Estimated by a model fitted to DFT

formula, theory, remark, work of separation per unit area [J m-2]
F-43m ZnS(110) on F-43m CuBr(110), surrogate r2SCAN+rVV10, -, 0.85
cubic TbHg(110)/tetragonal HfSiO4(101), surrogate r2SCAN+rVV10, this method failed a lab check: work of separation, 2.03
cubic Rb2Se(110)/cubic ScPdSb(110), surrogate r2SCAN+rVV10, -, 0.91
tetragonal Hf5Te4(110)/tetragonal MnIr(110), surrogate r2SCAN+rVV10, -, 2.45
tetragonal InBi(102)/orthorhombic Ca2Ge(001), surrogate r2SCAN+rVV10, this method failed a lab check: work of separation, 1.07
cubic LaSe(100)/cubic Rb2PtCl6(100), surrogate r2SCAN+rVV10, this method failed a lab check: work of separation, 0.44
orthorhombic MoGe2(100)/cubic Rh(100), surrogate r2SCAN+rVV10, -, 4.27
cubic RbAu(110)/orthorhombic LaInO3(110), surrogate r2SCAN+rVV10, -, 0.91
Pm-3m YPt3(111) on P4/mbm Hf3Ge2(110), surrogate r2SCAN+rVV10, -, 4.22
cubic PdGa(100)/tetragonal TaO2(100), surrogate r2SCAN+rVV10, -, 1.1
cubic AcH2(110)/hexagonal ZrTe(10-11), surrogate r2SCAN+rVV10, -, 1.39
hexagonal Lu(0001)/trigonal Ti2O(01-11), surrogate r2SCAN+rVV10, -, 2.54